Rough figures, taken from calculations and perturbed at random.

We consider largely disordered IrSr/a-Al<sub>2</sub>O<sub>3</sub>, with 4.5 O/nm² at the interface (remark: a learned potential made the glass), for which the approximate r²SCAN unrelaxed work of separation is about 2.37 J/m².
If you need the binding energy (positive if they attract) (between neutral defects) for a nearest-neighbor Si<sub>In</sub>–Si<sub>In</sub> pair in zinc-blende indium monophosphide (F-43m, cubic), approximate HSE gives -0.94 eV.
Evaluating the transition level above valence band (-3/-4) for the V<sub>Si</sub> defect in sinoite (disilicon dinitride oxide) (remark: v_Si(-3) may not be converged; v_Si(-4) may not be converged; v_Si can rearrange into a lower defect) with approximate r²SCAN gives about 3.59 eV.
For Ga on Mg's site next to Ti on Mg's site in MgO (Fm-3m), the approximate HSE binding energy (positive if they attract) (between neutral defects) is 0.3 eV.
Property: segregation energy (from the interior of In0.5Al0.5As); system: Ge incorporated on Al or In sites at the In<sub>0.5</sub>Al<sub>0.5</sub>As/InP(001) heterojunction interface (1.43·10¹⁴ at./cm²); approximate r²SCAN value: about 0.01 eV.
Approximate r2SCAN+rVV10 puts the unrelaxed work of separation for an Au(111) contact to 1L-HfS<sub>2</sub> at 0.7 J/m².
